- CsAlBr4 [Pnma]: ML-DFT-HSE06 high-frequency dielectric constant 2.71
- PbSiTeO6 [P312, no. 149]: ML-DFT-r2SCAN optical dielectric constant calculated with r2SCAN 3.99
- V3FeBa2Rb2O12 [R3m, no. 160]: ML-PBEsol+U high-frequency dielectric constant 4.22
- AlCsK2As2 [Ibam, no. 72]: ML-DFT-HSE06 high-frequency dielectric constant 5.74
- In4PbO7 [Pmn2_1, no. 31]: ML-DFT-HSE06 high-frequency dielectric constant 4.09
- Zn4GeO6 [I-42d, no. 122]: ML-DFT-r2SCAN optical dielectric constant calculated with r2SCAN 3.78
- Sr4Al2S4I5 [P63/m]: ML-DFT-HSE06 high-frequency dielectric constant 4.18
- Cu2ZnO3 [Pmmn]: ML-HSE06, on the structure from r²SCAN+U+rVV10 high-frequency dielectric constant 5.16
- K3CrO8C [Cm, no. 8]: ML-DFT-HSE06 high-frequency dielectric constant 2.43
- Fe2Si3 [P-4c2, no. 116]: ML-DFT-r2SCAN high-frequency dielectric constant 26.5
- Ag2MgGeTe4 [I-4]: ML-r²SCAN and r²SCAN+rVV10 high-frequency dielectric constant 9.8
- LuEu7O12 [R32, no. 155]: ML-r²SCAN and HSE06 high-frequency dielectric constant 3.99
- Ac4Ba5Ge5B6O30 [Ama2, no. 40]: ML-DFT-r2SCAN high-frequency dielectric constant 3.32
- Mg2Ni2NF7 [C2/c]: ML-DFT-r2SCAN optical dielectric constant calculated with r2SCAN 2.45
- Sn4ScTb7Te16 [R-3m, no. 166]: ML-DFT-HSE06 high-frequency dielectric constant 10.5
- Bi3LaSr3 [P2_13, no. 198]: ML-r²SCAN and r²SCAN+rVV10 high-frequency dielectric constant 12.3
- ZrCu2RbCsSe4 [P2, no. 3]: ML-DFT-HSE06 high-frequency dielectric constant 4.82
- Ge2Si2O7 [P4/mmm, no. 123]: ML-HSE06, on the structure from r²SCAN+U high-frequency dielectric constant (HSE06) 2.98
- FeI3 [R-3, no. 148]: ML-DFT-HSE06 high-frequency dielectric constant 6.57
- CuC3OH4I [P-1]: ML-r²SCAN and r²SCAN+rVV10 high-frequency dielectric constant 3.63
- MgBi2B2O7 [Pba2, no. 32]: ML-DFT-r2SCAN high-frequency dielectric constant 4.25
- AlHgCsSe3 [C2/c, no. 15]: ML-DFT-r2SCAN high-frequency dielectric constant 5.15
- SrSbO4B [Pnma, no. 62]: ML-DFT-HSE06 high-frequency dielectric constant 3.35
- Zn3CeLiNa2As4 [C2/m, no. 12]: ML-DFT-r2SCAN high-frequency dielectric constant 10.6